In (space group P63/mmc), (10-10) surface; ML-RPBE; N adsorption energy (RPBE) 1.48 eV
InVSe (space group Pnma), (0 0 1) surface; an ML model of the study of adsorption in HSE06 (starting from r2SCAN's structures); adsorption energy E<sub>ads</sub> of H at the HSE06 level 0.12 eV
Dy<sub>2</sub>Mo<sub>2</sub>B<sub>3</sub> (space group P2<sub>1</sub>/c), (0 1 1) surface; ML-BEEF-vdW, on RPBE's structures; adsorption energy ΔE_O calculated with the BEEF-vdW functional -2.90 eV
Cr<sub>10</sub>Se<sub>7</sub> (space group C2/m), (1 5 1) surface; ML-RPBE; S adsorption energy (RPBE) -0.84 eV